However they are worded, all statements below give machine-learned estimates of the named method's results, not calculations or measurements. Some random noise has been added.

Density functional theory with ML-r2SCAN+rVV10 puts the work of separation (relaxed, with the impurity staying on whichever surface gives the lower energy) for an overlayer of thallium(0001) on FeSi-structured cobalt monosilicide (001) with 11.5 atoms/nm² of O at the buried interface (remark: this method has passed no lab check, and failed one on pairs that react) at 1.22 J m-2.
Here the relaxed interfacial work of separation for the cobalt aluminide (110)/rhombohedral MoB2-structured molybdenum diboride (01-12) interface with a sheet density of 7.7e14 Cl atoms per cm² (remark: not checked against measurements) is given by ML-r2SCAN as 0.6 J m-2.
We consider the antimony(0001)/wurtzite-structured gallium nitride (11-20) interface with a sheet density of 1.2e15 O atoms per cm² (remark: not checked against measurements), for which the ML-r2SCAN impurity-modified work of separation is 0.3 J m-2.
Checked the ML-r2SCAN relaxed separation energy per unit area for the interface between gold(111) and orthorhombic perovskite-structured lanthanum gallate (010) containing S at an areal density of 13.3 nm^-2 (remark: not checked against measurements) and got 0.1 J m-2.
Result for hafnium oxide (111) (baddeleyite type) covered first with 1.0e15 O atoms per square centimetre and then with iridium(111) (remark: not checked against measurements), ML-r2SCAN level, relaxed work of separation (cost per unit area of detaching the film, with the impurity on the more favourable face): about 0.0 J m-2.
Estimated relaxed separation work (lower of the values for leaving the impurity on the film or on the substrate) for nickel(001)/X2 oxyorthosilicate-structured yttrium orthosilicate (-111) with Zr at 0.15 monolayer coverage between film and substrate (remark: not checked against measurements) (ML-r2SCAN): 1.8 J m-2.
The value we adopt for the ML-r2SCAN work of adhesion (energy per area to part the interface into relaxed surfaces, leaving the impurity where the energy is lower) of gold(111) on rhenium trioxide-structured rhenium trioxide (110) with H impurities at 1.0e15 cm⁻² trapped beneath the film (remark: not checked against measurements) is 0.20 J m-2.
Note on a film of nickel(001) on silicon carbide (110) (zinc blende type) with B at an areal density of 13.1 nm^-2 at the interface (remark: not checked against measurements): work of separation with ML-r2SCAN is 3.0 J m-2.
Turning to nickel(111) in contact with bixbyite-structured yttrium oxide (110) across an interface containing Cl at 8.8 atoms per nm² (remark: not checked against measurements), the ML-r2SCAN film-substrate work of separation (including relaxation, with the impurity remaining on the surface where it is more stable) amounts to 0.3 J m-2.
